Surrogate-model predictions

hexagonal Nb3S4 (10-10) on a tetragonal ScVO4 (101) substrate by ML-r2SCAN+rVV10 (remark: this method failed a lab check: work of separation) => W_sep 1.63 J/m²
orthorhombic ZrPtGe (100) on an orthorhombic Ca2SnO4 (010) substrate by ML-r2SCAN+rVV10 (remark: this method failed a lab check: work of separation) => W_sep 3.64 J/m²
Pm-3m ThTe(110) on Im-3m V(110) by ML-r2SCAN+rVV10 => W_sep 2.72 J/m²
Pm-3m CuAu3(100) on Pnma SrSnO3(010) by ML-r2SCAN+rVV10 (remark: this method failed a lab check: work of separation) => W_sep 1.55 J/m²
Pm-3m Sc3InN(111) on Fm-3m Yb(110) by ML-r2SCAN+rVV10 => W_sep 2.02 J/m²
P63/mmc Pr(0001) on P42/mnm FeF2(001) by ML-r2SCAN+rVV10 (remark: this method failed a lab check: work of separation) => W_sep 2.58 J/m²
CoAl (110)/NbC (110) (rock salt type) by ML-r2SCAN+rVV10 (remark: this method has passed no lab check, and failed one on pairs that react) => W_sep 3.84 J/m²
trigonal TiSe2 (0001) on a cubic PbS (100) substrate by ML-r2SCAN+rVV10 (remark: this method failed a lab check: work of separation) => W_sep 0.42 J/m²
Pmn21 Ag3PS4(100) on P21/m V2O5(001) by ML-r2SCAN+rVV10 => W_sep 0.4 J/m²
hexagonal Ti2AlC (0001) on a trigonal Pr2O2S (0001) substrate by ML-r2SCAN+rVV10 (remark: this method failed a lab check: work of separation) => W_sep 2.13 J/m²
orthorhombic Ag2O3 (010) on a monoclinic SrBi2O4 (100) substrate by ML-r2SCAN+rVV10 => W_sep 0.97 J/m²
fcc Ni (110) on a monoclinic PbTi3O7 (100) substrate by ML-r2SCAN+rVV10 (remark: this method failed a lab check: work of separation) => W_sep 1.25 J/m²
α-Ga (111) on an orthorhombic BaZnOS (110) substrate by ML-r2SCAN+rVV10 (remark: this method failed a lab check: work of separation) => W_sep 1.35 J/m²
tetragonal FePd (001) on an orthorhombic CaZrO3 (100) substrate by ML-r2SCAN+rVV10 (remark: this method failed a lab check: work of separation) => W_sep 1.99 J/m²
Fm-3m ScSb(100) on P213 PdGa(110) by ML-r2SCAN+rVV10 => W_sep 1.7 J/m²
Fm-3m Rh(111) on Pnma BaCu2S2(101) by ML-r2SCAN+rVV10 (remark: this method failed a lab check: work of separation) => W_sep 2.1 J/m²
fcc Pb (111) on a tetragonal Ti2N (110) substrate by ML-r2SCAN+rVV10 => W_sep 2.72 J/m²
fcc Co (111) on a B2 HoRh (111) substrate by ML-r2SCAN+rVV10 => W_sep 3.49 J/m²
fcc Au (111) on an orthorhombic RuGa2 (010) substrate by ML-r2SCAN+rVV10 (remark: this method failed a lab check: work of separation) => W_sep 2.69 J/m²
pyrite-type CuS2 (100) on a L21 Co2FeAl (110) substrate by ML-r2SCAN+rVV10 => W_sep 2.25 J/m²
orthorhombic SrCO3 (101) on an aragonite-type LaBO3 (101) substrate by ML-r2SCAN+rVV10 => W_sep 1.57 J/m²
hexagonal PdTe (10-10) on a rock-salt HoN (100) substrate by ML-r2SCAN+rVV10 (remark: this method failed a lab check: work of separation) => W_sep 0.78 J/m²
P-421c Pd4Se(001) on Pbca HfO2(010) by ML-r2SCAN+rVV10 (remark: this method failed a lab check: work of separation) => W_sep 1.57 J/m²
I4/mcm W5Si3(110) on I4/mmm Ba2PbO4(112) by ML-r2SCAN+rVV10 (remark: this method failed a lab check: work of separation) => W_sep 3.16 J/m²
orthorhombic CaAg (010) on a trigonal CaCd2Sb2 (01-11) substrate by ML-r2SCAN+rVV10 (remark: this method failed a lab check: work of separation) => W_sep 1.33 J/m²
Mg (0001)/ReO3 (110) (rhenium trioxide type) by ML-r2SCAN+rVV10 (remark: this method has passed no lab check, and failed one on pairs that react) => W_sep 2.16 J/m²
tetragonal Pr2O2Te (101) on a tetragonal BaS3 (100) substrate by ML-r2SCAN+rVV10 => W_sep 0.88 J/m²
cubic ZrRh3 (110) on a tetragonal YSi2 (001) substrate by ML-r2SCAN+rVV10 => W_sep 5.2 J/m²
rutile IrO2 (101) on a bcc Mo (100) substrate by ML-r2SCAN+rVV10 => W_sep 4.59 J/m²
rock-salt NiO (100) on a tetragonal Ba2ZnN2 (001) substrate by ML-r2SCAN+rVV10 => W_sep 1 J/m²
cubic TaN (100) on a rock-salt HgPo (100) substrate by ML-r2SCAN+rVV10 => W_sep 2 J/m²
P63/mmc K3P(10-10) on Pnma SrIn2O4(100) by ML-r2SCAN+rVV10 => W_sep 1.45 J/m²